At the ML-DFT-HSE06 level, NaTaO2 (space group P63/mmc) shows a Δn of 1.22.

According to ML-DFT-HSE06, Sn7Ge9O24 (space group R3) has a Δn of 0.03.

According to ML-PBEsol+U, triclinic RaIrF₆ (space group #2) has a Δn of 0.08.

According to ML-DFT-HSE06, monoclinic SrSe₂TeO₉ (space group #4) has a Δn of 0.09.

At the ML-DFT-HSE06 level, cubic Ba₂AcTlAt₃Au (space group #225) shows a Δn of 0.02.

According to ML-DFT-HSE06, monoclinic Mg₂Se₃O₈ (space group #15) has a Δn of 0.18.

According to ML-r2SCAN and HSE06, monoclinic K₂Cu₂Pt₃S₈ (space group #12) has a Δn of 0.80.

At the ML-r2SCAN, of the electrons alone, at long wavelengths level, tetragonal Mg₃Al₈As₂O₂₀ (space group #91) shows a Δn of 0.01.

According to ML-DFT-r2SCAN, tetragonal CaGa₂SiO₇ (space group #135) has a Δn of 0.04.

At the ML-DFT-HSE06 level, orthorhombic Ca₂MgBiAs (space group #36) shows a Δn of 0.06.

According to ML-DFT-HSE06, monoclinic TlFe(SeO₄)(OH) (space group #11) has a Δn of 0.07.

According to ML-HSE06, on the structure from r2SCAN, of the electrons alone, at long wavelengths, Sr2CdUO6 (space group P21/c) has a Δn of 0.02.